Estimates from a network trained on simulations for possibly hypothetical materials (not first-principles results).

ML-DFT (r2SCAN) run on monoclinic NaAuF₄ in C2/c finished: strongest infrared line's intensity = 278 km/mol
ML-DFT (r2SCAN) run on orthorhombic BaGe₂B₂O₈ in Pnma finished: strongest infrared line's intensity = 1781 km/mol